ML-r²SCAN gives Sn3Au4AgBa2 in P-4m2 an ωp of 4.1 eV.